Estimates for ideal, clean interfaces

{"compound": "orthorhombic RuSb₂(010)/cubic CdF₂(111) interface", "method": "ML-predicted r2SCAN+rVV10", "work of separation [J/m²]": 0.57}
{"compound": "P6/mmm YCo5(10-10) on I41/amd TiO2(101)", "method": "ML-predicted r2SCAN+rVV10", "remark": "this method failed a lab check: work of separation", "work of separation [J/m²]": 2.23}
{"compound": "P63/mmc TiSe(10-10) on F-43m CdTe(100)", "method": "ML-predicted r2SCAN+rVV10", "remark": "this method failed a lab check: work of separation", "work of separation [J/m²]": 1.08}
{"compound": "tetragonal In(110)/tetragonal ZnGa₂S₄(100) interface", "method": "ML-predicted r2SCAN+rVV10", "remark": "this method failed a lab check: work of separation", "work of separation [J/m²]": 0.7}
{"compound": "hexagonal MgB₂(101̄1)/cubic TaN(100) interface", "method": "ML-predicted r2SCAN+rVV10", "work of separation [J/m²]": 2.41}
{"compound": "Fd-3m TiW(100) [bcc (100)] on Fm-3m Li3Sb(110)", "method": "ML-predicted r2SCAN+rVV10", "remark": "this method failed a lab check: work of separation", "work of separation [J/m²]": 1.65}
{"compound": "hexagonal Ru₇B₃(112̄0)/trigonal CdAs₂O₆(101̄1) interface", "method": "ML-predicted r2SCAN+rVV10", "remark": "this method failed a lab check: work of separation", "work of separation [J/m²]": 2.09}
{"compound": "tetragonal Mo₂B(001)/cubic CoSi₂(110) interface", "method": "ML-predicted r2SCAN+rVV10", "work of separation [J/m²]": 4.74}
{"compound": "P63/mmc Zr(10-10) on P63/m Nb3Se4(10-10)", "method": "ML-predicted r2SCAN+rVV10", "work of separation [J/m²]": 2.17}
{"compound": "cubic Na(100)/orthorhombic Ni₂Ge(100) interface", "method": "ML-predicted r2SCAN+rVV10", "work of separation [J/m²]": 1.37}
{"compound": "I41/amd Mo2N(001) on I4/mcm V5Si3(100)", "method": "ML-predicted r2SCAN+rVV10", "work of separation [J/m²]": 4.11}
{"compound": "cubic Nb(100)/tetragonal ZrSiO₄(110) interface", "method": "ML-predicted r2SCAN+rVV10", "remark": "this method failed a lab check: work of separation", "work of separation [J/m²]": 1.66}
{"compound": "Pm-3m MgPd(100) on P42/mnm MgSb2O6(100)", "method": "ML-predicted r2SCAN+rVV10", "remark": "this method failed a lab check: work of separation", "work of separation [J/m²]": 2.6}
{"compound": "orthorhombic Co₂Si(001)/hexagonal Nd(0001) interface", "method": "ML-predicted r2SCAN+rVV10", "work of separation [J/m²]": 3.46}
{"compound": "cubic ZnSe(110)/monoclinic HgCdO₂(111̄) interface", "method": "ML-predicted r2SCAN+rVV10", "work of separation [J/m²]": 0.64}
{"compound": "orthorhombic ZrGe(010)/tetragonal FeNi(101) interface", "method": "ML-predicted r2SCAN+rVV10", "work of separation [J/m²]": 3.26}
{"compound": "tetragonal Sm₂O₂Te(103)/rhombohedral Sr₂NI(101̄4) interface", "method": "ML-predicted r2SCAN+rVV10", "work of separation [J/m²]": 0.92}
{"compound": "Rh(001) on YSi(111) (CrB structure)", "method": "ML-predicted r2SCAN+rVV10", "remark": "this method has passed no lab check, and failed one on pairs that react", "work of separation [J/m²]": 4.05}
{"compound": "Re(0001) on Sr2TiO4(001) (K2NiF4 structure)", "method": "ML-predicted r2SCAN+rVV10", "remark": "this method failed a lab check: a work of adhesion's change between two substrates", "work of separation [J/m²]": 1.09}
{"compound": "I4/mmm NbGa3(112) on I4/mcm Ni2B(101)", "method": "ML-predicted r2SCAN+rVV10", "work of separation [J/m²]": 3.66}
{"compound": "I4/mmm Y2BiO2(103) on P63/mmc AuSn(10-10)", "method": "ML-predicted r2SCAN+rVV10", "work of separation [J/m²]": 0.88}
{"compound": "cubic BaS(100)/orthorhombic Si₂CN₄(100) interface", "method": "ML-predicted r2SCAN+rVV10", "work of separation [J/m²]": 1.07}
{"compound": "cubic Ir(111)/cubic Pd₃Sn(111) interface", "method": "ML-predicted r2SCAN+rVV10", "work of separation [J/m²]": 3.66}
{"compound": "V(110) coating on LaOCl(001)", "method": "ML-predicted r2SCAN+rVV10", "remark": "this method failed a lab check: a work of adhesion's change between two substrates", "work of separation [J/m²]": 0.94}